Surrogate-model predictions

When silicon in place of one tin atom beside substitutional hafnium on the tin sublattice in rutile SnO2 is calculated with surrogate HSE06, the binding energy for all-neutral constituents is 0.16 eV.

We ran surrogate HSE06 on a complex of gold in place of one silicon atom and substitutional gold on the silicon sublattice in c-Si (remark: shallow levels aren't counted) and found that its ε(-1/-2) measured down from the conduction band edge is 0.16 eV.